# Machine-learning estimates for known or invented materials (not calculations)

## amorphous Zr$_{0.56}$Mg$_{0.28}$Y$_{0.16}$
ML-r2SCAN results
remark: a learned potential made the glass
CN_avg: 12.3

## tetragonal Cs$_2$HgSe$_4$Sn [I$\bar{4}$2m], for T = 300 K
ML-r2SCAN results
median heat-carrier lifetime: 8.6 ps